Machine-learning estimates, not calculations

ML-estimated r2SCAN+rVV10 gives Pnma hafnium monosilicide (001) deposited on R$\bar{3}$c alumina(01$\bar{1}$2) (remark: this method failed a lab check: work of separation) an interface separation energy of 1.02 J m⁻².
ML-estimated r2SCAN+rVV10 predicts that I$\bar{4}$3d yttrium sesquicarbide (110) deposited on R$\bar{3}$m sodium lutetium sulfide (10$\bar{1}$4) (remark: this method failed a lab check: work of separation) has an interface separation energy of 1.31 J m⁻².
ML-estimated r2SCAN+rVV10 gives Fd-3m YNi2(111) on Pm-3m TmAu(111) an interface separation energy of 3.26 J m⁻².
ML-estimated r2SCAN+rVV10 gives Cmcm Zr3AlN(010) on Fm-3m Ca(111) an interface separation energy of 1.99 J m⁻².
ML-estimated r2SCAN+rVV10 gives Pm$\bar{3}$m LaCd(100) deposited on I4/mcm titanium diantimonide (101) an interface separation energy of 2.22 J m⁻².
ML-estimated r2SCAN+rVV10 predicts that C2/m Ni$_3$Sn$_4$(100) deposited on P6$_3$/mmc terbium(0001) has an interface separation energy of 3.41 J m⁻².
ML-estimated r2SCAN+rVV10 predicts that Pm$\bar{3}$m LaZn(110) deposited on Pca2$_1$ zirconia(110) (remark: this method failed a lab check: work of separation) has an interface separation energy of 2.68 J m⁻².
ML-estimated r2SCAN+rVV10 gives P4/nmm HfSiS(001) on Im-3m V(110) an interface separation energy of 3.09 J m⁻².